La4GeAs2S in #10; ML-r2SCAN+rVV10; E_f: -1.8 eV atom⁻¹
Mo4Al4Zr2O15 in #2; ML-DFT (r2SCAN); E_f: -2.8 eV atom⁻¹